Machine-learning estimates for known or invented materials:

Calculations on interstitial U in K2Cr2US6 (space group C2/m) with ML-HSE (remark: further charges may be stable) yield a (+/0) charge transition level above the VBM of 1.7 eV.
Calculations on a chlorine-site vacancy (V(Cl)) in Ca7NbSi4O17Cl (space group Pc) with ML-r2SCAN with HSE06 band edges (remark: further charges may be stable) yield a (+/0) charge transition level above the VBM of 4.4 eV.